| crystal | space group | method | result |
|---|---|---|---|
| Pd₆Au₂AsSb | R3̄, #148 | ML-r2SCAN | states at Fermi level with spin-orbit coupling 0.352 per eV per atom |
| NaMg15MnCrTe7Se11 | P1 | ML-r2SCAN | elastic constant (C11) 63 GPa |